Crystal, Space group, Case, Method, Remark, Result
a-Si₀.₇₈Al₀.₁₂La₀.₁O₀.₇₀₂N₀.₇₉₂, -, -, ML-r²SCAN+rVV10, a learned potential made the glass, modulus of elasticity in tension 153 GPa
amorphous SiO2/HfO2 with an oxide layer of 75% U and 25% Zr, -, -, ML-DFT (r2SCAN), a learned potential made the glass; this method failed a lab check; the HfO2 is largely crystalline, change in threshold voltage -0.202 V
Ca, Im-3m, dilute Al solute, ML-DFT (r2SCAN), -, E_sol relative to the pure solute element 0.03 eV
monolayer Bi2Te3 on Pb(110), -, -, ML-r²SCAN+rVV10 with HSE06 band edges, this method failed a lab check, electron Schottky barrier -0.77 eV
Cu(001) on TeO2(101) (paratellurite structure), -, -, ML-r²SCAN+rVV10, this method failed a lab check, reversible work per unit area to separate the interface into two free surfaces 0.89 J/m²
AlAs(001)–InP₃ interface, -, -, ML-DFT (r2SCAN), -, interfacial energy σ 0.82 J/m²
largely disordered Al3Ba on amorphous Al2O3 with 2 O/nm² between them, -, -, ML-DFT (r2SCAN), a learned potential made the glass, ideal work of separation with unrelaxed surfaces 1.94 J/m²
CaLa2O4, I-42d, "Ca vacancy, in the growth that favours it most", ML-r²SCAN with HSE06 band edges, further charges may be stable, formation energy with the Fermi level at midgap -0.27 eV
Au₅Zn₇, "C2/m, #12", -, ML-DFT (PBEsol), -, modulus of rigidity (G) 25.9 GPa
CaCrC₂, "P4/mmm, #123", -, "ML-r²SCAN, quasi-harmonic to first order", -, mean linear thermal expansion coefficient at room temperature from r2SCAN 9.2 ppm/°C
GeAsSe, "Pnna, #52", point defect N_Se, ML-r²SCAN+rVV10 with HSE06 band edges, further charges may be stable, (0/−) CTL above the VBM 0.78 eV
YNbS₄, "C2/m, #12", for T = 300 K, ML-DFT (r2SCAN), -, lattice thermal conductivity without isotope scattering 3.6 W m⁻¹ K⁻¹